Machine-learning estimates, not calculations

surrogate hybrid DFT (HSE06) gives a beryllium atom occupying an indium lattice site neighboring a silver atom occupying an indium lattice site (Be_In–Ag_In) in InGaZnO4 (P2/m) (atomically ordered alloy) (remark: shallow levels aren't counted) a (0/−) CTL below the CBM of 2.13 eV.

ML-predicted hybrid DFT (HSE06) predicts that interstitial lithium neighboring interstitial fluorine (Li_i–F_i) in diamond cubic Si (remark: shallow levels aren't counted) has a (2+/0) CTL below the CBM of 0.85 eV.

surrogate hybrid DFT (HSE06) predicts that interstitial fluorine neighboring a phosphorus atom occupying a hafnium lattice site (F_i–P_Hf) in monoclinic HfO2 (P21/c) (remark: shallow levels aren't counted) has a (2+/+) CTL below the CBM of 5.4 eV.

ML-predicted hybrid DFT (HSE06) gives Re on Al's site next to Sn on Al's site in α-Al2O3 (R-3c) (remark: shallow levels aren't counted) a (5+/4+) CTL below the CBM of 8.07 eV.

ML-hybrid DFT (HSE06) predicts that Se on C's site next to interstitial Cr in 4H-SiC (P63mc) (remark: shallow levels aren't counted) has a (0/−) CTL below the CBM of 0.02 eV.